Estimated by a model fitted to DFT

Ta(110) on top of Mo2N(101) (anti-anatase structure) by surrogate r2SCAN+rVV10 (remark: this method has passed no lab check, and failed one on pairs that react) → work of separation 4.94 J m⁻²
Ce(111) on top of MoO2(100) (tugarinovite structure) by surrogate r2SCAN+rVV10 (remark: this method has passed no lab check, and failed one on pairs that react) → work of separation 2.93 J m⁻²
I41/amd LuPO4(100) on P42/mnm TiO2(100) by surrogate r2SCAN+rVV10 → work of separation 0.46 J m⁻²
trigonal Ni2In3(01-11)/tetragonal BaHI(001) junction by surrogate r2SCAN+rVV10 (remark: this method failed a lab check: work of separation) → work of separation 0.29 J m⁻²